{"formula": "SrCuSbOSe2", "sg": "P21/m", "case": "substitutional S on the Se site, in the growth that favours it most", "xc": "ML-r²SCAN with HSE06 band edges", "remark": "further charges may be stable", "formation energy with the Fermi level at midgap [eV]": 0.19}
{"formula": "InBO3", "sg": "R-3c", "case": "Cd on In's site, in the growth that favours it most", "xc": "ML-r²SCAN with HSE06 band edges", "remark": "further charges may be stable", "formation energy with the Fermi level at midgap [eV]": 0.66}
{"formula": "Te2SO7", "sg": "Pmn21", "case": "substitutional C on the O site, in the growth that favours it most", "xc": "ML-r²SCAN+rVV10 with HSE06 band edges", "remark": "further charges may be stable", "formation energy with the Fermi level at midgap [eV]": 4.30}
{"formula": "sulfate of potash magnesia", "sg": "Pbcn", "case": "Mg self-interstitial, in the growth that favours it most", "xc": "ML-r²SCAN with HSE06 band edges", "remark": "further charges may be stable", "formation energy with the Fermi level at midgap [eV]": 3.52}
{"formula": "Ca2In2As2Te", "sg": "P63/mmc", "case": "H interstitial defect", "xc": "an ML model of the study of a defect (r²SCAN, against HSE06's band edges)", "remark": "further charges may be stable", "ΔHf of the defect at EF = E_VBM + Eg/2 in its most favorable growth limit [eV]": 1.42}
{"formula": "cadmium beryllium sulfide (CdBeS2)", "sg": "Pna21", "case": "substitutional P on the S site, in the growth that favours it most", "xc": "ML-r²SCAN with HSE06 band edges", "remark": "further charges may be stable", "formation energy with the Fermi level at midgap [eV]": 0.95}
{"formula": "silicon diphosphate", "sg": "P63/m", "case": "substitutional Al on the Si site, in the growth that favours it most", "xc": "ML-r²SCAN with HSE06 band edges", "remark": "further charges may be stable", "formation energy with the Fermi level at midgap [eV]": -0.66}
{"formula": "In3AlP4", "sg": "P-43m", "case": "Al on In's site, in the growth that favours it most", "xc": "ML-r²SCAN with HSE06 band edges", "remark": "further charges may be stable", "formation energy with the Fermi level at midgap [eV]": 0.00}
{"formula": "Sb8Se3S9", "sg": "P-1", "case": "substitutional Sn on the Sb site, in the growth that favours it most", "xc": "ML-r²SCAN+rVV10 with HSE06 band edges", "remark": "further charges may be stable", "formation energy with the Fermi level at midgap [eV]": 0.30}
{"formula": "vanadium selenide (V2Se5)", "sg": "Cc", "case": "substitutional Ru on the vanadium site, in the growth that favours it most", "xc": "ML-r²SCAN with HSE06 band edges", "remark": "further charges may be stable", "formation energy with the Fermi level at midgap [eV]": 1.00}
{"formula": "W2NCl9", "sg": "P21/c", "case": "interstitial In", "xc": "an ML model of the study of a defect (r²SCAN+rVV10, against HSE06's band edges, with one trapped carrier's self-interaction removed)", "remark": "further charges may be stable", "ΔHf of the defect at EF = E_VBM + Eg/2 in its most favorable growth limit [eV]": -0.35}
{"formula": "Cd2OS", "sg": "I-42d", "case": "O on S's site, in the growth that favours it most", "xc": "ML-r²SCAN+rVV10 with HSE06 band edges", "remark": "further charges may be stable", "formation energy with the Fermi level at midgap [eV]": 0.22}
{"formula": "actinium tungsten oxide (Ac2WO6)", "sg": "P212121", "case": "substitutional Ca on the Ac site, in the growth that favours it most", "xc": "ML-r²SCAN with HSE06 band edges", "remark": "further charges may be stable", "formation energy with the Fermi level at midgap [eV]": 0.42}
{"formula": "BiBSe3", "sg": "R3m", "case": "Se monovacancy, in the growth that favours it most", "xc": "ML-r²SCAN+rVV10 with HSE06 band edges", "remark": "further charges may be stable", "formation energy with the Fermi level at midgap [eV]": 1.58}
{"formula": "lanthanum niobium selenide (LaNbSe4)", "sg": "Fdd2", "case": "La monovacancy, in the growth that favours it most", "xc": "ML-r²SCAN+rVV10 with HSE06 band edges", "remark": "further charges may be stable", "formation energy with the Fermi level at midgap [eV]": 1.81}
{"formula": "Cu6Zn3Sn3Se4S8", "sg": "Cm", "case": "substitutional Si on the Sn site, in the growth that favours it most", "xc": "ML-r²SCAN with HSE06 band edges", "remark": "further charges may be stable", "formation energy with the Fermi level at midgap [eV]": 0.16}